ML BiOBr/Cd(10-10) was studied in ML-r2SCAN+rVV10, where its unrelaxed work of adhesion equals 0.3 J/m2.
Within ML-r2SCAN+rVV10, ML SnS2/MoSi2(110) is found to have an unrelaxed work of adhesion of 2.6 J/m2.
ML PdSe2/VN(100) was studied in ML-r2SCAN+rVV10, where its unrelaxed work of adhesion equals 0.9 J/m2.
Within ML-r2SCAN+rVV10, ML MoSSe (Se side down)/MoSi2(110) is found to have an unrelaxed work of adhesion of 0.8 J/m2.
ML PdS2/NbS2 was studied in ML-r2SCAN+rVV10, where its unrelaxed work of adhesion equals 0.3 J/m2.
Within ML-r2SCAN+rVV10, monolayer PtSe2 on Pd(111) is found to have an unrelaxed work of adhesion of 1.7 J/m2.
ML BiOCl/CoSi2(111) was studied in ML-r2SCAN+rVV10, where its unrelaxed work of adhesion equals 0.3 J/m2.
Within ML-r2SCAN+rVV10, ML antimonene/Pd(110) is found to have an unrelaxed work of adhesion of 3.1 J/m2.